ML estimates for possibly hypothetical materials

When V on Sn's site in SnS2 [P-3m1] is calculated with ML-r2SCAN+rVV10 with HSE06 band edges (remark: further charges may be stable), the transition level above valence band (0/-1) is 1.69 eV.
When a N-for-S substitution (N_S) in Ag2BeGeS4 [I-4] is calculated with ML-hybrid DFT (HSE06) (remark: further charges may be stable), the transition level above valence band (0/-1) is 0.51 eV.
When a Zn-for-O substitution (Zn_O) in SrTe3O8 [P42/m] is calculated with ML-r2SCAN with HSE06 band edges (remark: further charges may be stable), the transition level above valence band (0/-1) is 2.62 eV.
We ran ML-hybrid DFT (HSE06) on a Sn-for-Bi substitution (Sn_Bi) in Bi2Ge3O9 [P63/m] (remark: further charges may be stable) and found that its transition level above valence band (0/-1) is 2.21 eV.
We ran ML-r2SCAN+rVV10 with HSE06 band edges on Zn on Se's site in Si2Se3 [R-3] (remark: further charges may be stable) and found that its transition level above valence band (0/-1) is 2.10 eV.
When a Pb-for-Sn substitution (Pb_Sn) in Am2Sn2O7 [R-3m] is calculated with ML-hybrid DFT (HSE06) (remark: further charges may be stable), the transition level above valence band (0/-1) is 1.35 eV.
We ran ML-hybrid DFT (HSE06) on a Be-for-Al substitution (Be_Al) in CaAl2Te4 [P4/nbm] (remark: further charges may be stable) and found that its transition level above valence band (0/-1) is 0.11 eV.
When a Tl vacancy (V_Tl) in TlAlZnS3 [P21/m] is calculated with ML-DD-RSH-CAM (remark: further charges may be stable), the transition level above valence band (0/-1) is 0.13 eV.